Values estimated by a neural network for possibly hypothetical materials (not first-principles results).

Crystal	Functional	Remark	low-frequency dielectric constant
amorphous Te-Ge-P-S (17 at.% Ge, 6 at.% P and 5 at.% S, balance Te)	ML-r2SCAN	a learned potential made the glass	27.1